# Predictions of a model fitted to DFT for real and hypothetical materials (not simulated directly)

[ML-r2SCAN with HSE06's shift] amorphous As₀.₅₃Te₀.₂₅Se₀.₂₂ (remark: a learned potential made the glass; this method failed a lab check): predicted Tauc band gap = 0.93 eV